ML estimates for known or invented materials (not first-principles results)

compound	space group	theory	ideal solar cell efficiency η (thickness L = 0.5 μm, direct absorption) [%]
KLiMgO2	C2/m, monoclinic	ML-r²SCAN shifted to the HSE06 gap	0
K3Ca2PaSe6	C2/m	ML-r²SCAN+rVV10 shifted to the HSE06 gap	3
Na5MnO6	C2/m, monoclinic	ML-r²SCAN shifted to the HSE06 gap with spin–orbit coupling	25
NiSb2F12 (nickel hexafluoroantimonate)	P-1, triclinic	ML-r²SCAN+U+rVV10 shifted to the HSE06 gap	0
Dy3O4Br	Cmcm, orthorhombic	ML-r²SCAN shifted to the HSE06 gap	0
NbAs3P2O15	P-1, triclinic	ML-r²SCAN shifted to the HSE06 gap	0
Zn16F13Br2N3S	C2/m, monoclinic	ML-r²SCAN+rVV10 shifted to the HSE06 gap	5
SrAgF4	I4/mcm, tetragonal	ML-r²SCAN shifted to the HSE06 gap	1
Ag2TeF6	R-3	ML-r²SCAN shifted to the HSE06 gap with spin–orbit coupling	0
Li2Ag(GeO3)2	P-1	ML-r²SCAN shifted to the HSE06 gap	9
NaBa3As2H	Pnma, orthorhombic	ML-r²SCAN shifted to the HSE06 gap	23
CaAc6Zn2Ru3O18	C2, monoclinic	ML-r²SCAN shifted to the HSE06 gap	27
BaIn2Se2S2	Cccm	ML-r²SCAN+rVV10 shifted to the HSE06 gap	3
Cs2CaFCl3	I4mm, tetragonal	ML-r²SCAN+rVV10 shifted to the HSE06 gap	0
BaLi2Se2S3	C2, monoclinic	ML-r²SCAN+rVV10 shifted to the HSE06 gap	15
Na2BiSbSe4	P2/m, monoclinic	ML-r²SCAN+rVV10 shifted to the HSE06 gap	18
Na2Ru(OH)6	P-3, trigonal	ML-r²SCAN+rVV10 shifted to the HSE06 gap	6
Ba3TcRu3Br3Cl18	C2, monoclinic	ML-r²SCAN+rVV10 shifted to the HSE06 gap	25
BiCuCeS4	C2/c, monoclinic	ML-r²SCAN shifted to the HSE06 gap	28
K11ZnSn7As2P7	Cmc21	ML-r²SCAN+rVV10 shifted to the HSE06 gap	27
Na6Cu9O20	P21/c, monoclinic	ML-r²SCAN shifted to the HSE06 gap	23
Ge6H18Cl2TeN18O4	P3, trigonal	ML-r²SCAN+rVV10 shifted to the HSE06 gap	0
AsF (arsenic monofluoride)	C2/m, monoclinic	ML-r²SCAN+rVV10 shifted to the HSE06 gap	18
CdGa6Rh2O13	R3m, rhombohedral	ML-r²SCAN shifted to the HSE06 gap	3